CaZn₃F₈ [Cm, #8] was studied in ML-DFT-r2SCAN, where its high-frequency dielectric constant ε_∞ equals 2.2. Within ML-r2SCAN+rVV10 with HSE06 band edges, F on O's site in Bi2O2Se [C2/c] (remark: further charges may be stable) is found to have a donor level (0/+) above E_v of 1.6 eV. Within ML-DFT-HSE06, Ba9La2Ti12O36 [Cm] is found to have an estimated bandgap of 3.7 eV. SnHfO₄ [I4₁md, #109] was studied in ML-DFT-r2SCAN (remark: without LO-TO splitting), where its ω_max(Γ) equals 781 cm-1. Zr₂(AsO₄)₂(SO₄) [Cc, #9] was studied in ML-DFT-HSE06, where its estimated bandgap equals 6.3 eV. Within ML-r2SCAN+rVV10 with HSE06 band edges, an Ag(001)/cubic perovskite-structured KTaO₃(110) stack is found to have a Schottky barrier to the conduction band of -0.4 eV. Within ML-r2SCAN+rVV10, the W₅Si₃(101)/ThN(111) interface (remark: this method failed a lab check) is found to have a work of separation W_sep of 3.7 J m-2. CsKAg₂I₄ [P2/m, #10] was studied in ML-r2SCAN+rVV10, where its valence-band hole effective mass equals 1.3 m0. Ag vacancy diffusion in silver titanate [P2₁2₁2₁, #19] (ion charge: 1, path: the easiest) was studied in ML-r2SCAN on a learned potential's paths, where its E_m equals 0.2 eV. Within ML-r2SCAN+rVV10, C₁₆H₁₄Pa₂Ir₆O₅ [C2, #5] is found to have a valence-band hole effective mass of 3.1 m0. Ba at infinite dilution in tungsten [Pm3̄n, #223] was studied in ML-DFT-r2SCAN, where its solution energy relative to the elemental solute equals 7.4 eV. Within ML-r2SCAN with HSE06 band edges, an ErH₂ contact to ZnO(0001) (remark: this method failed a lab check; 4f levels left out) is found to have a Schottky barrier to the conduction band of -0.4 eV.